Approximate values from a learned model for possibly hypothetical materials:

formula & method & remark & result \\
\hline
F-43m beryllium telluride (110)/Pnma yttrium fluoride (101) heterointerface & ML-r2SCAN+rVV10 with HSE06 band edges & - & valence band discontinuity ΔE_v (positive if higher in BeTe) 6.64 eV \\
R-3m Bi2Se3(0001) on P4/nmm Bi2OS2(001) & ML-r2SCAN+rVV10 with HSE06 band edges & - & valence band discontinuity ΔE_v (positive if higher in Bi2Se3) -0.34 eV \\
Pca21 Bi2MoO6(100)/P-4m2 AlGaAs2(100) [zincblende (110)] heterointerface & ML-r2SCAN+rVV10 with HSE06 band edges & - & valence band discontinuity ΔE_v (positive if higher in Bi2MoO6) -2.71 eV \\
Fm-3m potassium iodide (100)/F-43m niobium iron antimonide (110) heterointerface & ML-r2SCAN+rVV10 with HSE06 band edges & - & valence band discontinuity ΔE_v (positive if higher in KI) -3.05 eV \\
Pmc21 InGaN2(100) [wurtzite (11-20)] on P42/mnm SnO2(100), fit 3 & ML-r2SCAN+rVV10 with HSE06 band edges & - & valence band discontinuity ΔE_v (positive if higher in InGaN2) 1.80 eV \\
I41/amd hafnium silicate (100)/P3121 barium zincate (10-10) heterointerface & ML-r2SCAN+rVV10 with HSE06 band edges & - & valence band discontinuity ΔE_v (positive if higher in HfSiO4) -1.42 eV \\
Cm AlGa3N4(010) [wurtzite (11-20)]/P-3m1 magnesium bromide (0001) heterointerface & ML-r2SCAN+rVV10 with HSE06 band edges & - & valence band discontinuity ΔE_v (positive if higher in AlGa3N4) 1.64 eV \\
P63mc CdS(10-10) on I-42d CuGaS2(101) & ML-r2SCAN+rVV10 with HSE06 band edges & - & valence band discontinuity ΔE_v (positive if higher in CdS) -0.84 eV \\
Fm-3m yttrium nitride (100)/P2/c scandium niobate (110) heterointerface & ML-r2SCAN+rVV10 with HSE06 band edges & - & valence band discontinuity ΔE_v (positive if higher in YN) 2.99 eV \\
Cc Ga2Se3(010) on Pnna GeAsSe(001) & ML-r2SCAN+rVV10 with HSE06 band edges & - & valence band discontinuity ΔE_v (positive if higher in Ga2Se3) 0.62 eV \\
Pm-3m PbTiO3(110) on P41212 SiO2(101) & ML-r2SCAN+rVV10 with HSE06 band edges & - & valence band discontinuity ΔE_v (positive if higher in PbTiO3) 2.06 eV \\
I-42d zinc germanium phosphide (100)/P-31m lead metaantimonate (10-12) heterointerface & ML-r2SCAN+rVV10 with HSE06 band edges & - & valence band discontinuity ΔE_v (positive if higher in ZnGeP2) 1.93 eV \\
R-3m RbSmS2(10-11)/R-3m cesium dichloroiodide (12-32) heterointerface & ML-r2SCAN+rVV10 with HSE06 band edges & 4f levels left out & valence band discontinuity ΔE_v (positive if higher in RbSmS2) 1.03 eV \\
Fm-3m cesium hydride (110)/C2/m indium oxide (100) heterointerface & ML-r2SCAN+rVV10 with HSE06 band edges & - & valence band discontinuity ΔE_v (positive if higher in CsH) 1.44 eV \\
Fm-3m NiO(100) on Pm-3m BaSnO3(110) & ML-r2SCAN+rVV10 with HSE06 band edges & - & valence band discontinuity ΔE_v (positive if higher in NiO) 1.58 eV \\
Pbca PdSe2(001) on Pnma YFeO3(001) & ML-r2SCAN+rVV10 with HSE06 band edges & - & valence band discontinuity ΔE_v (positive if higher in PdSe2) 1.49 eV \\
Fm-3m SrS(100) on C2/c ZrMo2O8(001) & ML-r2SCAN+rVV10 with HSE06 band edges & - & valence band discontinuity ΔE_v (positive if higher in SrS) 2.94 eV \\
Pnma magnesium tetraboride (101)/Fd-3m germanium(110) heterointerface & ML-r2SCAN+rVV10 with HSE06 band edges & - & valence band discontinuity ΔE_v (positive if higher in MgB4) 0.23 eV \\
Cmce P(010) on Fm-3m CeO2(110) & ML-r2SCAN+rVV10 with HSE06 band edges & - & valence band discontinuity ΔE_v (positive if higher in P) 1.62 eV \\
Pnma tin monosulfide (100)/Fm-3m lead sulfide (110) heterointerface & ML-r2SCAN+rVV10 with HSE06 band edges & - & valence band discontinuity ΔE_v (positive if higher in SnS) -0.07 eV \\
Fm-3m strontium fluoride (111)/Fd-3m silicon(111) heterointerface & ML-r2SCAN+rVV10 with HSE06 band edges & - & valence band discontinuity ΔE_v (positive if higher in SrF2) -5.85 eV \\
Fd-3m lanthanum stannate (100)/F-43m indium antimonide (110) heterointerface & ML-r2SCAN+rVV10 with HSE06 band edges & - & valence band discontinuity ΔE_v (positive if higher in La2Sn2O7) -2.84 eV \\
F-43m zinc telluride (100)/I-42d AgYSe2(101) heterointerface & ML-r2SCAN+rVV10 with HSE06 band edges & - & valence band discontinuity ΔE_v (positive if higher in ZnTe) 0.78 eV \\
Fm-3m germanium telluride (111)/P42/mnm magnesium fluoride (110) heterointerface & ML-r2SCAN+rVV10 with HSE06 band edges & - & valence band discontinuity ΔE_v (positive if higher in GeTe) 6.78 eV \\